Calculated results with some random noise added

According to approximate HSE06 hybrid DFT, Ca on Hf's site next to Sr on Hf's site in monoclinic HfO2 (P21/c) (remark: the host may rearrange around Ca_Hf–Sr_Hf(0); the host may rearrange around Ca_Hf(0); the host may rearrange around Sr_Hf(+2)) has a binding energy of the complex (Fermi level at the host's own trapped hole's level, positive if bound) of 0.07 eV.
According to approximate HSE06 hybrid DFT, the (B_Al–B_Al) defect complex in AlN (aluminum nitride) has a binding energy of the complex (B_Al^{0} + B_Al^{0} ⇌ (B_Al–B_Al)^{0}, positive if bound) of -0.38 eV.
According to approximate HSE06 hybrid DFT, Ge on Ga's site next to interstitial H in β-Ga2O3 (C2/m) has a binding energy of the complex (neutral pair from neutral constituents, positive if bound) of 0.95 eV.
At the approximate HSE06 hybrid DFT level, the (Cu_i–Hf_Si) defect complex in alpha-quartz silica (P3_221, No. 154) shows a binding energy of the complex (Fermi level at the valence band maximum, positive if bound) of 0.28 eV.
According to approximate HSE06 hybrid DFT, the (V_Ga–O_N) defect complex in GaN (gallium nitride) has a binding energy of the complex (Fermi level at the conduction band minimum, positive if bound) of 2.64 eV.
At the approximate HSE06 hybrid DFT level, the (V_C–O_C) defect complex in 4H-silicon carbide shows a binding energy of the complex (O_C^{0} + V_C^{0} ⇌ (O_C–V_C)^{0}, positive if bound) of 2.73 eV.
According to approximate HSE06 hybrid DFT, the (V_Al–Hf_Al) defect complex in alpha-alumina (remark: v_Al can rearrange into a lower defect) has a binding energy of the complex (Hf_Al^{0} + V_Al^{3-} ⇌ (Hf_Al–V_Al)^{3-}, positive if bound) of 0.84 eV.
According to approximate HSE06 hybrid DFT, the (Cu_Ga–As_Ga) defect complex in GaAs (gallium arsenide) has a binding energy of the complex (Fermi level at the conduction band minimum, positive if bound) of 0.12 eV.
According to approximate HSE06 hybrid DFT, the (S_O–S_O) defect complex in ZnO (zinc oxide) has a binding energy of the complex (Fermi level at the conduction band minimum, positive if bound) of -0.39 eV.
According to approximate HSE06 hybrid DFT, the (Ta_Hf–Si_Hf) defect complex in HfZrO4 (HZO) (Pc, No. 7) (modeled as an ordered alloy) has a binding energy of the complex (Si_Hf^{0} + Ta_Hf^{+} ⇌ (Si_Hf–Ta_Hf)^{+}, positive if bound) of 0.07 eV.